Throughout this document, values are a machine-learned model's estimates of what the named functional would produce, not calculations or measurements. Some random noise has been added.

Going by ML-predicted r2SCAN, the segregation energy (final minus initial energy as the dopant leaves the semiconductor interior for the best interface site) for the La/SiGe(001) heterointerface hosting N on a host lattice site (remark: an idealized interface) should be -3.5 eV.
The solute segregation energy (energy with the dopant at its preferred interface site less that with it in the semiconductor) obtained with ML-predicted r2SCAN for interstitial Ag at the Ge(110) face beneath a layer of RhTe2 (relaxed from COD 1538719) (remark: an idealized interface) is -1.47 eV.
According to ML-predicted r2SCAN, the bulk-to-interface segregation energy for the Hf2Cu/Si(110) heterointerface hosting one Bi atom in place of a host Si atom (remark: an idealized interface) equals -1.4 eV.
ML-predicted r2SCAN | Bi occupying one Ge site at the interface of Ge(001) with an overlayer of Lu5Si3 (remark: an idealized interface) | segregation energy (negative when the best interface site is more stable than a site inside the semiconductor) | -1.8 eV
Density functional theory with ML-predicted r2SCAN puts the dopant segregation energy (best interface site relative to the semiconductor interior, negative if the interface is preferred) for the Bi-on-Ge substitution at an interface site in the ZrGe/Ge(110) stack (remark: an idealized interface) at -1.5 eV.
Going by ML-predicted r2SCAN, the segregation energy (dopant energy at the best interface site minus that inside the semiconductor) for the B-on-Si substitution in the interfacial region of Hf2Cu/Si(001) (remark: an idealized interface) should be -1.9 eV.
The ML-predicted r2SCAN solute segregation energy (energy with the dopant at its preferred interface site less that with it in the semiconductor) for an extra Na atom between lattice sites at the SiGe(001) face beneath a layer of IrSi (remark: an idealized interface) is -1.13 eV.
The short answer is that the ML-predicted r2SCAN interfacial segregation energy for the O_i defect where amorphous Dy0.9Si0.1O1.55 meets SiGe(001) (remark: an idealized interface; a learned potential made the glass) is -0.9 eV.
For Pt at an interstitial site at the buried interface of Gd3Si5-covered Ge(001) (remark: an idealized interface), ML-predicted r2SCAN gives the dopant segregation energy (best interface site relative to the semiconductor interior, negative if the interface is preferred) as -3.5 eV.
For an interface between Lu3Si5 and Ge(111) containing N on the Ge sublattice (remark: an idealized interface), the interface segregation energy (referenced to the dopant inside the semiconductor, negative if the best interface site attracts it) expected from ML-predicted r2SCAN is -3.66 eV.
Note that the ML-predicted r2SCAN interface segregation energy (referenced to the dopant inside the semiconductor, negative if the best interface site attracts it) for a single Si atom replacing Ge at the plane of contact between ScAs and Ge(001) (remark: an idealized interface) is 0.0 eV.
